Surrogate-model predictions

surrogate r²SCAN+rVV10 predicts that the V2B3(010) [Cmcm]/TaN(11-20) [P-62m] interface has a work of separation of 5.46 J m⁻². surrogate r²SCAN+rVV10 predicts that Fm-3m Pd(111) on C2/m BaBiO3(001) (remark: this method failed a lab check: work of separation) has a work of separation of 1.16 J m⁻². surrogate r²SCAN+rVV10 predicts that the LuIr2(111) [Fd-3m]/CaF2(111) [Fm-3m] interface (remark: this method failed a lab check: work of separation) has a work of separation of 0.86 J m⁻². surrogate r²SCAN+rVV10 predicts that the ZrTe(10-10) [P-6m2]/Zr3Ge(100) [P4_2/n] interface has a work of separation of 1.92 J m⁻². surrogate r²SCAN+rVV10 predicts that Ni(001) on HfN(001) (rock salt structure) (remark: this method has passed no lab check, and failed one on pairs that react) has a work of separation of 3.75 J m⁻². surrogate r²SCAN+rVV10 gives the Zr5Si3(10-10) [P6_3/mcm]/Ti2O3(01-12) [R-3c] interface a work of separation of 2.66 J m⁻². surrogate r²SCAN+rVV10 gives the InTe(111) [Fm-3m]/KAs(010) [P2_12_12_1] interface (remark: this method failed a lab check: work of separation) a work of separation of 0.43 J m⁻². surrogate r²SCAN+rVV10 gives the Ta2Se(001) [P4/nmm]/Fe(110) [Im-3m] interface a work of separation of 1.4 J m⁻².